Formula; Space group; System; Functional; Result
Ba₄RhAs; P2₁/c, no. 14; -; ML-r²SCAN; largest intraband plasma frequency 1.42 eV
Cd₁₂Se₃S₁₀; R3m, no. 160; for T = 300 K; ML-r2SCAN+rVV10; isochoric volumetric heat capacity 1.51 MJ/(m³ K)
Sr4NiAu3; Pmm2; -; ML-r²SCAN; largest intraband plasma frequency 4.39 eV
In₃HfF₇; Cm, no. 8; -; ML-HSE06; reflectivity below the band gap 0.088
Na₂TiO₃; Cmc2₁, no. 36; -; ML-r²SCAN; Debye temperature ΘD based on the mean phonon frequency ⟨ω⟩ 646 K
In₂Mn(CS₃)₂; R3̄, no. 148; -; ML-r2SCAN+U+rVV10; modulus of elasticity 51 GPa
Co₂SnGeSb₄Rh₂; R3̄m, no. 166; -; ML-r²SCAN; imaginary part of the dielectric constant due to interband transitions at 1.25 eV 25.6
Sr₃Y(BO₃)₃; R3̄, no. 148; -; ML-HSE06; RI 1.70
Ir₃Bi₂SeS; R3m, no. 160; -; ML-r²SCAN; K 91 GPa
YBiTiO₅; Pbca, no. 61; -; ML-r2SCAN shifted to the HSE06 gap; static refractive index n(0) 2.17
Sc5VAu6; Immm; -; ML-r²SCAN; E_coh (SOC) 4.63 eV per atom
Mn₂Pt₃Cu₃; Pmmm, no. 47; -; ML-r²SCAN; density of states at the Fermi level 0.247 per eV per atom